Crystal  Functional  Remark  W_sep [J m-2]
NaCl(001) covered by Bi(0001)  ML-r2SCAN+rVV10  this method failed a lab check  0.2
Ta(110) on Ga2O3(01−12) (corundum structure)  ML-r2SCAN+rVV10  this method failed a lab check  3.0
CaF₂(111) covered by Ni(001)  ML-r2SCAN+rVV10  this method failed a lab check  0.6
La₂SiO₅(1̄01) covered by Ni(111)  ML-r2SCAN+rVV10  this method failed a lab check  1.2
V₂C(110) covered by Li(110)  ML-r2SCAN+rVV10  this method failed a lab check  2.2
Os(0001) on LiYF4(101) (scheelite structure)  ML-r2SCAN+rVV10  this method failed a lab check  0.5
In(101) on V-ended V3Si(111) (A15 structure)  ML-r2SCAN+rVV10  this method failed a lab check  2.6
Sr-ended SrZrO₃(101) covered by Zn(0001)  ML-r2SCAN+rVV10  this method failed a lab check  0.9
Ta₂Si(112) covered by Ni(111)  ML-r2SCAN+rVV10  this method failed a lab check  4.6
HfSi(210) covered by Li(110)  ML-r2SCAN+rVV10  this method failed a lab check  1.8
PbF₂(110) covered by Ga(010)  ML-r2SCAN+rVV10  this method failed a lab check  0.5
YF₃(010) covered by Li(110)  ML-r2SCAN+rVV10  this method failed a lab check  0.5
TiN(001) covered by Al(001)  ML-r2SCAN+rVV10  this method failed a lab check  1.4
La(111) on Li2CO3(001) (zabuyelite structure)  ML-r2SCAN+rVV10  this method failed a lab check  0.6
KMgF₃(110) covered by Nb(110)  ML-r2SCAN+rVV10  this method failed a lab check  0.8
Si-ended Ti₃SiC₂(0001) covered by Pt(111)  ML-r2SCAN+rVV10  this method failed a lab check  4.6
Ru-ended RuSi(111) covered by TiAl(101)  ML-r2SCAN+rVV10  this method failed a lab check  3.6
ZnGa₂O₄(001) covered by Sb(0001)  ML-r2SCAN+rVV10  this method failed a lab check  0.5
LiYF₄(112) covered by Cu₃Au(111)  ML-r2SCAN+rVV10  this method failed a lab check  0.4
Zr-ended SrZrO₃(101) covered by Os(0001)  ML-r2SCAN+rVV10  this method failed a lab check  1.6
HfGeO₄(112) covered by CoAl(110)  ML-r2SCAN+rVV10  this method failed a lab check  2.0
SrSnO₃(001) covered by Cu₃Au(111)  ML-r2SCAN+rVV10  this method failed a lab check  1.4
B-ended ScB₂(0001) covered by Ni(111)  ML-r2SCAN+rVV10  this method failed a lab check  5.4
Nb₂C(0001) covered by CuZn(110)  ML-r2SCAN+rVV10  this method failed a lab check  4.0
Si-ended CoSi(111) covered by Al(111)  ML-r2SCAN+rVV10  this method failed a lab check  2.8
Co(0001) on ZrC(110) (rock salt structure)  ML-r2SCAN+rVV10  this method failed a lab check  4.1
bixbyite-type In₂O₃(110) covered by Zn(0001)  ML-r2SCAN+rVV10  this method failed a lab check  1.2
LiYF₄(101) covered by Cu(001)  ML-r2SCAN+rVV10  this method failed a lab check  0.5
zinc blende-type BN(110) covered by AgMg(110)  ML-r2SCAN+rVV10  this method failed a lab check  0.9
Al₂SiO₅(001) covered by Al(111)  ML-r2SCAN+rVV10  this method failed a lab check  0.9
C54-type TiSi₂(001) covered by Mo(110)  ML-r2SCAN+rVV10  this method failed a lab check  4.6
VSi-ended V₃Si(001) covered by Sc(0001)  ML-r2SCAN+rVV10  this method failed a lab check  3.6